Si0.49Sr0.27La0.24O1.61 glass was studied in ML-DFT (r2SCAN) (remark: a learned potential made the glass), where its predicted Eg (with band tails) equals 4.42 eV.